Machine-learning estimates, not calculations

| Formula | Theory | Remark | Work of separation [J/m²] |
|---|---|---|---|
| hexagonal Zr5Si3(10-10) grown on hexagonal YB2(10-11) | ML-estimated r2SCAN+rVV10 | - | 2.89 |
| Rh(111) on OsB2(110) (ruthenium diboride structure) | ML-estimated r2SCAN+rVV10 | this method has passed no lab check, and failed one on pairs that react | 4.52 |